Machine-learning estimates, not calculations

crystal  space group  case  functional  migration barrier [eV]
zinc telluride (ZnTe)  -  diffusion of tellurium-site arsenic via tellurium vacancies, q = +3  ML-estimated r2SCAN  1.33
Ga2O3  C2/m  Co migration by the interstitial mechanism, β-phase, charge +2  surrogate r2SCAN  0.27
rutile titania  P4_2/mnm, No. 136  diffusion of titanium-site phosphorus via titanium vacancies, q = -3  estimated r2SCAN  1.96
bixbyite indium(III) oxide  Ia-3, No. 206  Ta_i diffusion, q = +1  ML-estimated r2SCAN  1.83
GaSb  F-43m  Si migration by the interstitial mechanism, zinc-blende, charge -2  estimated HSE06  0.92
diamond-cubic carbon  Fd-3m, No. 227  diffusion of carbon-site barium via carbon vacancies, q = +2  ML-HSE06  9.17
ZrO2  P21/c  Cr migration by the interstitial mechanism, monoclinic, charge +6  surrogate r2SCAN  2.09
TiC  Fm-3m  Hf migration by the vacancy mechanism, rock-salt, on Ti's site, paired with a vacancy of Ti  estimated r2SCAN  5.35
aluminum arsenide (AlAs)  -  Zr_i diffusion, q = +2  ML-estimated HSE06  1.97
ordered ferroelectric HZO  Pc, No. 7  Ta_i diffusion, q = +2  ML-estimated r2SCAN  2.32
zinc(II) oxide (ZnO)  -  B_i diffusion, q = +1  ML-r2SCAN  1.13
wurtzite beryllia  P6_3mc, No. 186  diffusion of oxygen-site gallium via oxygen vacancies, q = +1  ML-estimated r2SCAN  3.76